Predictions of a model fitted to DFT for materials that may not exist:

compound & symmetry & theory & vibrational Helmholtz free energy at 100 K [meV per atom] \\
\hline
triclinic indium selenide (InSe₂) & #2 & ML-r2SCAN+rVV10 & 16 \\
tetragonal aluminum chromium rhodium oxide (AlCrRhO₆) & #102 & ML-r²SCAN & 80 \\
rhombohedral Bi₂Sb₂Te₃ & #166 & ML-r2SCAN+rVV10 & 4 \\
BaSr7Ga4Cu8Au4O28 & C2/c & ML-r²SCAN & 54 \\